Machine-learning estimates:

With ML-DFT-r2SCAN, we obtain for Co₂Lu [Cmcm, orthorhombic] a N(E_F) of 0.707 per eV per atom.

Calculations on C₃CeLa₄O₁₂ [R-3m, rhombohedral] with ML-r2SCAN+U yield a magnetization M of 0.052 μB/atom.

Calculations on C₁₄H₁₂CoCu₄O₂ [C2/c, monoclinic] with ML-r2SCAN+rVV10 shifted to the HSE06 gap yield a refractive index at 589 nm of 2.14.

With ML-DFT-r2SCAN, we obtain for B₃NbSc [Cmcm, orthorhombic] a shear wave velocity of 6.28 km s⁻¹.

Calculations on As₃Ba₂F₂Sr₄ [I4/mmm, tetragonal] with ML-r2SCAN+rVV10 yield a T_lum (film thickness 10 nm) of 67.2 %.

With ML-DFT-r2SCAN, we obtain for As₂CaRuSc₂ [P-1, triclinic] a hole-polaron binding energy E_b of 23.1 meV.

Calculations on Ca₂O₄Si [I4/mmm, tetragonal] with ML-DFT-r2SCAN yield an A^U of 0.177.

Calculations on BiO₃Rh [P2₁/c, monoclinic] with ML-DFT-r2SCAN yield an estimated change in the smallest direct energy gap per unit volumetric strain of -0.99 eV.

Calculations on InBS3 [P21/m] with ML-r2SCAN+rVV10 shifted to the HSE06 gap yield an Abbe's number of 10.7.

Calculations on AsSb₃Se₃ [R-3m, rhombohedral] with ML-r2SCAN+rVV10 yield a v_m of 2.17 km s⁻¹.

With ML-r2SCAN shifted to the HSE06 gap, we obtain for RhTeY [F-43m, cubic] a refractive index at 589 nm of 4.32.

Calculations on Mg2O3F3 [Cm] with ML-r2SCAN+U+rVV10 shifted to the HSE06 gap yield a photon energy hν at the 1 per micron onset of direct absorption of 2.57 eV.

Calculations on Al₅FeRu₄ [P3m1, trigonal] with ML-DFT-r2SCAN yield a ρ_0λ product of 15.6 ×10⁻¹⁶ Ω m².

With ML-DFT-r2SCAN, we obtain for B₁₁Be₃Li₉O₂₄ [R3, rhombohedral] an E_coh of 6.09 eV atom⁻¹.

Calculations on Al₃Au₂Nb₂PtZr [Amm2, orthorhombic] with ML-DFT-r2SCAN yield a reflectance dip wavelength of 484 nm.

Calculations on Cs₂KO₆Os [Pmn2₁, orthorhombic] with ML-r2SCAN shifted to the HSE06 gap yield an estimated offset of the absorption onset above the band gap of 0.028 eV.